Formula  Method  Remark  Predicted Tauc gap [eV]
amorphous Ge24Sb37Se39  ML-r2SCAN with HSE06's shift  a learned potential made the glass; this method failed a lab check  0.55
amorphous Si77Y23 oxynitride with 90% N  ML-r2SCAN with HSE06's shift  a learned potential made the glass; this method failed a lab check  4.13
Si20.9Y9Sr7.5O62.7 glass  ML-r2SCAN with HSE06's shift  a learned potential made the glass; this method failed a lab check  6.35
amorphous Zn45As42Al13 oxide  ML-r2SCAN with HSE06's shift  a learned potential made the glass; this method failed a lab check  3.69
Te20.9Si10.6Sr2.7O65.8 glass  ML-r2SCAN with HSE06's shift  a learned potential made the glass; this method failed a lab check  3.75
Al21.7Hf7.9La5.2Nb2.6O62.6 glass  ML-r2SCAN with HSE06's shift  a learned potential made the glass; this method failed a lab check  4.73
Si23.3Al9.9Hf6.3O33.3N27.2 glass  ML-r2SCAN with HSE06's shift  a learned potential made the glass; this method failed a lab check  4.30
amorphous In32Te45S23  ML-r2SCAN with HSE06's shift  a learned potential made the glass; this method failed a lab check  0.94
Te24.3Hf9O66.7 glass  ML-r2SCAN with HSE06's shift  a learned potential made the glass; this method failed a lab check  3.71
Si20.5Al14.2Ca4.7O47.2N13.3 glass  ML-r2SCAN with HSE06's shift  a learned potential made the glass; this method failed a lab check  5.61
Si36.4Hf1.9O32.1N29.6 glass  ML-r2SCAN with HSE06's shift  a learned potential made the glass; this method failed a lab check  4.48
germanium-silicon-sulfur glass (21 at.% Ge, 13 at.% Si and 66 at.% S)  ML-r2SCAN with HSE06's shift  a learned potential made the glass; this method failed a lab check  2.39